ML-r2SCAN with HSE06 band edges gives Au5Sn on 4H-SiC(0001) (remark: this method failed a lab check) an Ec − EF at the interface of 1.55 eV.